Surrogate-model predictions

## α-quartz germanium dioxide [P3₁21, #152], C diffusing interstitially, q=+4
ML-HSE06 results
migration barrier: 1.4 eV

## Ge [Fd-3m], Pd migration by the vacancy mechanism, diamond-cubic, on Ge's site, paired with a vacancy of Ge, charge +2
ML-predicted r2SCAN results
migration barrier: 1.19 eV

## corundum alumina [R3̄c, #167], diffusion of the As_O-V_O complex, q=-1
ML-estimated HSE06 results
migration barrier: 4.88 eV

## bixbyite yttrium oxide [Ia3̄, #206], diffusion of the S_O-V_O complex, q=0
surrogate r2SCAN results
migration barrier: 2.76 eV

## AlN [P63mc], Ta migration by the interstitial mechanism, wurtzite, charge +5
ML-predicted HSE06 results
migration barrier: 2.19 eV

## WSe2 [P63/mmc], Ta migration by the interstitial mechanism, bulk 2H, charge +3
surrogate r2SCAN results
migration barrier: 1.69 eV

## bulk 2H-tungsten disulfide [P6₃/mmc, #194], Br diffusing interstitially, q=+1
ML-r2SCAN results
migration barrier: 0.75 eV

## HfO2 [Pca21], Pd migration by the interstitial mechanism, polar orthorhombic, charge 0
ML-predicted HSE06 results
migration barrier: 1.17 eV

## fluorite-type calcium fluoride [Fm3̄m, #225], diffusion of the Mo_Ca-V_Ca complex, q=0
ML-estimated r2SCAN results
migration barrier: 2.54 eV

## orthorhombic yttrium fluoride [Pnma, #62], Sn diffusing interstitially, q=+2
ML-estimated HSE06 results
migration barrier: 1.41 eV

## wurtzite gallium nitride [P6₃mc, #186], W diffusing interstitially, q=+4
ML-predicted r2SCAN results
migration barrier: 1.47 eV

## zincblende boron arsenide [F4̄3m, #216], Ni diffusing interstitially, q=+1
estimated r2SCAN results
migration barrier: 1.04 eV

## hexagonal lanthanum oxide [P3̄m1, #164], Pd diffusing interstitially, q=+2
ML-predicted r2SCAN results
migration barrier: 1.49 eV

## MgO [Fm-3m], Sb migration by the interstitial mechanism, rock-salt, charge +1
surrogate HSE06 results
migration barrier: 0.81 eV

## bixbyite indium oxide [Ia3̄, #206], Ni diffusing interstitially, q=+1
estimated r2SCAN results
migration barrier: 0.58 eV

## rocksalt titanium nitride [Fm3̄m, #225], diffusion of the In_N-V_N complex
estimated r2SCAN results
migration barrier: 3.58 eV

## 4H-silicon carbide [P6₃mc, #186], S diffusing interstitially, q=+1
estimated HSE06 results
migration barrier: 2.02 eV

## CdTe [F-43m], Si migration by the vacancy mechanism, zinc-blende, on Cd's site, paired with a vacancy of Cd, charge -2
ML-predicted r2SCAN results
migration barrier: 1.64 eV

## zincblende gallium arsenide [F4̄3m, #216], diffusion of the Cl_As-V_As complex, q=+3
surrogate HSE06 results
migration barrier: 2.4 eV

## BeO [P63mc], Au migration by the interstitial mechanism, wurtzite, charge -1
ML-HSE06 results
migration barrier: 0.96 eV

## zincblende gallium phosphide [F4̄3m, #216], Sn diffusing interstitially, q=0
ML-r2SCAN results
migration barrier: 0.88 eV

## monoclinic zirconia [P2₁/c, #14], Si diffusing interstitially, q=0
ML-estimated r2SCAN results
migration barrier: 2.26 eV

## rutile tin dioxide [P4₂/mnm, #136], diffusion of the I_O-V_O complex, q=+3
ML-predicted HSE06 results
migration barrier: 2.49 eV

## zincblende gallium antimonide [F4̄3m, #216], diffusion of the B_Ga-V_Ga complex, q=0
surrogate r2SCAN results
migration barrier: 2.19 eV